ML-HSE06+D3 predicts that Ba7Si8Se7S2 in P21 has a predicted band gap E_g of 1.91 eV.
ML-r²SCAN predicts that tetragonal Eu2ZnCu2Sn3 in No. 139 has a modulus of rigidity of 36.3 GPa.
ML-r²SCAN predicts that the (112) surface of HfMoRu2 in Pnma has a surface energy of 2.45 J/m2.
ML-r2SCAN with HSE06 band edges gives substitutional C on the O site (C_{O}) in orthorhombic dicalcium aluminate (Ca2Al2O5) in No. 46 (remark: further charges may be stable) a charge-state transition level (0/-1) referenced to the VBM of 2.64 eV.
ML-r2SCAN with HSE06's shift gives non-crystalline hafnium lanthanum oxynitride (Hf0.59La0.41O1.588N0.138) (remark: a learned potential made the glass; this method failed a lab check) a predicted E_g (Tauc) of 4.31 eV.
ML-r2SCAN+rVV10 with HSE06 band edges gives the Ba2NF(10-14) (R-3m)/CsS(011) (Immm) heterointerface a valence band discontinuity ΔE_v (positive if higher in Ba2NF) of 1.28 eV.
ML-r2SCAN+rVV10 predicts that single-layer ZrNCl on a Co(10-10) electrode has a work of adhesion W_adh for rigid separation of 0.44 J/m2.
ML-r2SCAN+rVV10 with HSE06 band edges gives the PbSe(110) (Fm-3m)/LaAlO3(10-14) (R-3c) heterointerface a valence band discontinuity ΔE_v (positive if higher in PbSe) of 2.71 eV.
ML-r²SCAN predicts that monoclinic Rb2Cu4S3 in No. 12 has a compression modulus of 41.7 GPa.
ML-r²SCAN predicts that cubic SnSi in No. 221 has an electron-phonon resistivity at 300 K of 15.2 μΩ cm.
ML-r²SCAN gives a neutral N monovacancy (V_{N}) in hexagonal Cr3N4 in No. 194 (N-rich chemical potentials) a defect formation energy of 1.27 eV.
ML-HSE06 with spin-orbit coupling where it matters, over all directions gives orthorhombic Hf(SeO4)2 in No. 58 a conduction-band effective mass of 0.66 m0.
ML-r2SCAN+rVV10 gives non-crystalline Ge0.51Se0.36S0.13 (remark: a learned potential made the glass) an energy of formation from the elements of -0.12 eV atom⁻¹.
ML-r²SCAN predicts that non-crystalline Sc0.54Ge0.46O1.73 (remark: a learned potential made the glass) has a form. energy of -2.85 eV atom⁻¹.
ML-r²SCAN gives a neutral Ru monovacancy (V_{Ru}) in trigonal KBa2RuNb2O9 in No. 164 (Ru-rich chemical potentials) a defect formation energy of 0.56 eV.
ML-r²SCAN predicts that tetragonal Ba8Zr3TiTeSe3S12 in No. 81 has a formation energy of -2.13 eV atom⁻¹.